Machine-learning estimates, not calculations

{"compound": "wurtzite AlN", "system": "Y_Al-Mn_i associate", "method": "surrogate HSE06", "binding energy Eb (energy cost of separating the pair) for Y_Al (q = 0) + Mn_i (q = +1) -> (Y_Al-Mn_i) (q = +1) [eV]": 0.34}
{"compound": "cubic GaAs", "system": "Cl_As-Cu_Ga associate", "method": "ML-predicted HSE06", "binding energy Eb (energy cost of separating the pair) for neutral defects [eV]": 3.15}
{"compound": "monoclinic HfO2", "system": "B_i diffusion, -1 charge state", "method": "ML-predicted HSE06", "migration barrier [eV]": 1.83}
{"compound": "monoclinic ZrO2", "space_group": "P21/c", "system": "Al_Zr-Ba_Zr associate", "method": "ML-HSE06", "binding energy Eb (energy cost of separating the pair) for Al_Zr (q = -1) + Ba_Zr (q = -2) -> (Al_Zr-Ba_Zr) (q = -3) [eV]": 0.57}
{"compound": "tetragonal SrTiO3", "space_group": "I4/mcm", "system": "B on Ti's site next to Cd on Ti's site", "method": "surrogate HSE06", "remark": "shallow levels aren't counted", "transition level ε(-3/-1) measured from the VBM [eV]": 1.03}
{"compound": "3C-SiC", "system": "Ti_i diffusion, neutral", "method": "estimated r2SCAN", "migration barrier [eV]": 2.31}
{"compound": "zinc-blende InP", "system": "Re_In-Na_i associate", "method": "ML-HSE06", "remark": "shallow levels aren't counted", "transition level ε(+2/+3) measured from the VBM [eV]": 0.26}
{"compound": "hexagonal La2O3", "system": "Sb_La-Si_La associate", "method": "estimated HSE06", "remark": "shallow levels aren't counted", "transition level ε(-1/+1) measured from the VBM [eV]": 4.08}
{"compound": "CuAu-type InGaAs2", "system": "Cd_Ga-Sr_Ga associate, ordered arrangement of the alloy atoms", "method": "ML-predicted HSE06", "remark": "shallow levels aren't counted", "transition level ε(-1/0) measured down from the CBM [eV]": 0.46}
{"compound": "diamond (C)", "system": "Bi_C-v_C associate", "method": "ML-estimated HSE06", "binding energy Eb (energy cost of separating the pair) for Fermi energy at the valence band edge [eV]": 7.92}
{"compound": "zinc-blende ZnTe", "system": "Hf_i diffusion, +3 charge state", "method": "ML-estimated r2SCAN", "migration barrier [eV]": 1.6}
{"compound": "zinc-blende AlAs", "space_group": "F-43m", "system": "S on As's site next to a vacancy of As", "method": "ML-HSE06", "binding energy Eb (energy cost of separating the pair) for neutral defects [eV]": 1.55}